Learned estimates of DFT results for real and hypothetical materials (not calculations).

| Compound | Space group | Case | Method | Remark | VBM depth below vacuum [eV] |
|---|---|---|---|---|---|
| BaSr2GaO4F (101) | I4/mcm | from the bulk band edges | ML-r²SCAN | - | 5.6 |
| GaSb | P63mc | (21-30) surface, from the bulk band edges | ML-HSE06 | - | 4.7 |
| ZnV2O6 | C2/m | (110) surface, from the bulk band edges | ML-HSE06 | - | 9.0 |
| K7Mo3O13 (100) | P-1 | from the bulk band edges | ML-r²SCAN+U | - | 5.1 |
| BaAu2SiSe4 (011) | C222_1 | from the bulk band edges | ML-HSE06 | - | 5.4 |
| YAl3N4 (201) | Cm | from the bulk band edges | ML-HSE06 | - | 4.6 |
| BaCa2Se3 (0001) | P-3m1 | from the bulk band edges | ML-HSE06 | - | 3.0 |
| C13H10N2O3 (001) | P-1 | from the bulk band edges | ML-HSE06 | - | 5.9 |
| K2NiF4-type K2ZnF4 (001) | - | from the bulk band edges | ML-HSE06 | - | 6.8 |
| Ag2TaSbO6 (11-1) | P2_1 | from the bulk band edges | ML-r²SCAN | - | 6.4 |
| MnBeTe2 (010) | Pmc2_1 | from the bulk band edges | ML-HSE06 | - | 5.7 |
| Rb2CoS2 (11-1) | Pm | from the bulk band edges | ML-HSE06 | - | 4.1 |
| Y2Cu(CrO4)2(TeO3)2 | P-1 | (010) surface, from the bulk band edges | ML-HSE06 | - | 7.9 |
| NaCrP2O7 | C2 | (11-1) surface, from the bulk band edges | ML-HSE06 | - | 8.6 |
| Sr3(BO3)P (10-12) | P6_3/mmc | from the bulk band edges | ML-HSE06 | - | 2.7 |
| Bi3Te3W2Cl12F3 (10-1) | C2 | from the bulk band edges | ML-HSE06 | - | 7.1 |
| Rb2PrCl5 (210) | Pnma | from the bulk band edges | ML-HSE06 | 4f levels left out | 7.8 |
| MnS (100) | F-43m | from the bulk band edges | ML-r²SCAN | - | 6.9 |
| CdNi4O5 | C2/m | (130) surface, from the bulk band edges | ML-r²SCAN+U | - | 4.8 |
| Cu2CdSiS4 (010) | Pmn2_1 | from the bulk band edges | ML-HSE06 | - | 5.8 |
| MgMoO4 (110) | F-43m | from the bulk band edges | ML-HSE06 | - | 9.7 |
| RbAgNpS3 (021) | Cmcm | from the bulk band edges | ML-r²SCAN+rVV10 | - | 5.0 |
| TlGaAl2S5 (100) | Pna2_1 | from the bulk band edges | ML-r²SCAN | - | 6.8 |
| Sc2O2S (01-11) | P-3m1 | from the bulk band edges | ML-HSE06 | - | 6.0 |
| Cs6Si5Sb4P6 (22-3) | Cc | from the bulk band edges | ML-r²SCAN+rVV10 | - | 3.4 |
| CaSi16Se32 (110) | P2/m | from the bulk band edges | ML-HSE06 | - | 6.0 |
| Hg3BeS4 (100) | I-42m | from the bulk band edges | ML-HSE06 | - | 6.2 |
| Y2SbFeO6 (10-1) | P2_1/c | from the bulk band edges | ML-r²SCAN+U | - | 4.4 |
| SrMoF6 | P-1 | (10-1) surface, from the bulk band edges | ML-HSE06 | - | 7.5 |
| Pb2ZnTeO6 | Fm-3m | (100) surface, from the bulk band edges | ML-r²SCAN | - | 6.0 |
| In4SiS4 | Pa-3 | (111) surface, from the bulk band edges | ML-r²SCAN | - | 6.4 |
| Sr3La2Ge3O12 (110) | Ia-3d | from the bulk band edges | ML-HSE06 | - | 6.3 |